{"formula": "YNi₄Zn₂", "sg": "No. 139", "xc": "ML-r²SCAN", "compression modulus [GPa]": 143}
{"formula": "ReHf/a-HfO₂ interface", "xc": "ML-r²SCAN", "remark": "a learned potential made the glass; this method failed a lab check", "gate electrode EWF [eV]": 3.58}
{"formula": "Ca3La2MgTa2O12", "sg": "P1", "xc": "ML-r²SCAN", "E_f [eV atom⁻¹]": -3.43}
{"formula": "a-Si₂₂.₈Al₁₀.₅Ti₁.₈O₆₄.₉", "xc": "an ML model of a learned potential", "mass per unit volume [g/cm3]": 2.33}
{"formula": "RbKNaAlH₂F₄", "sg": "No. 131", "xc": "ML-r²SCAN", "hole eff. mass [m_e]": 3.7}
{"formula": "Sc/β-Ga₂O₃ (100) Schottky junction", "xc": "ML-r²SCAN", "interface energy per unit area [J m⁻²]": -6.83}
{"formula": "Rb₄SrNp₃O₁₂", "sg": "No. 229", "case": "neutral V_Np, μ_Np at the Np-rich limit", "xc": "ML-r2SCAN+U", "defect formation energy [eV]": 13.51}
{"formula": "(100)-oriented PdPtAu surface", "sg": "No. 129", "xc": "ML-r²SCAN", "specific surface energy [J m⁻²]": 1.57}